compound, symmetry, system, theory, remark, result
tetragonal AuIr₄La₂Si₃, No. 115, -, ML-r²SCAN, -, interband contribution to ε2 at 1 eV 32.9
cubic Ni₆La₁₂Ca, No. 204, -, ML-r²SCAN+rVV10, -, estimated SOC-corrected band gap 0.00 eV
orthorhombic InPt₂Ac, No. 62, -, ML-r²SCAN, -, unscreened Drude ħω_p 3.27 eV
Zn3CdFe2Se2O12, P21/m, -, ML-r²SCAN+U shifted to the HSE06 gap, -, refractive index n (λ → ∞) 1.99
hexagonal Sb₂Si₃Ru, No. 194, -, ML-r²SCAN, -, DOS at EF 0.200 per eV per atom
tetragonal RuPdTi₂Sb₂, No. 122, -, ML-r²SCAN, -, maximum k_t² 2.41 %
monoclinic SrCu₂As₂O₈, No. 14, -, ML-r²SCAN, -, specific heat at constant volume at 298 K 0.493 J/g·K
ZrSc3Si2Ir2, Pmmm, -, ML-r²SCAN, -, interband contribution to ε2 at 5 eV 10.3
trigonal SnZnSrF₆, No. 149, -, ML-r²SCAN, -, reflectance in the transparent region below the gap 0.0573
orthorhombic MnCrV₃, No. 63, -, ML-r²SCAN, -, interband contribution to ε2 at 1.25 eV 31.6
tetragonal Ag₂SbS₄, No. 87, -, ML-r²SCAN+rVV10, -, formation energy E_f calculated with spin–orbit coupling (SOC) -0.09 eV atom⁻¹
Lu₂O₃(110) [Ia3̄] with a ZrGe₂(010) [Cmcm] overlayer, -, -, ML-r²SCAN+rVV10 with HSE06 band edges, this method failed a lab check, Schottky barrier height for holes 4.23 eV
(NH4)2S2O5, Pnma, -, ML-r²SCAN+rVV10 shifted to the HSE06 gap, -, V-number 74
BaAgSF, P4/nmm, -, ML-r²SCAN, -, largest gap in the vibrational density of states (VDOS) 3 cm-1
trigonal AgTl₈Se₂₃O₇, No. 156, -, ML-r²SCAN+rVV10, -, crystallographic density Dx 6.34 g/cm^3
tetragonal ThK₂I₂Br₄, No. 139, -, ML-r²SCAN + SOC, -, spin splitting ΔCB 0.0 meV
monoclinic Ag₅Fe₃Ge₄C₂, No. 6, -, ML-r²SCAN, -, interband contribution to ε2 at 0.75 eV 44.8
Ac2TeSe2, P-3m1, -, ML-r²SCAN + SOC, -, SOC-induced valence-band spin splitting 0.00 meV
monoclinic Ti₂CS₆, No. 12, -, ML-r²SCAN+rVV10, -, minimum lattice thermal conductivity 0.681 W/mK
orthorhombic AlYSr₂Te₅, No. 36, (100) facet, ML-r²SCAN+rVV10, -, tensile surface stress τ averaged over in-plane directions 0.18 N/m
triclinic HgAuF₆, No. 2, -, ML-r²SCAN, -, estimated hydrostatic deformation potential of the lowest direct gap (dE/d ln V) 0.04 eV
tetragonal Pr₂YbO₄Br, No. 123, -, ML-r²SCAN, -, Young modulus 103 GPa
triclinic Ag₁₀Co₂Al₃Sc₅O₂₀, No. 1, -, ML-r²SCAN+U shifted to the HSE06 gap, -, 589 nm birefringence 0.189
hexagonal IrMn₇Pa₈, No. 187, -, ML-r²SCAN, -, elastic stiffness constant C12 61 GPa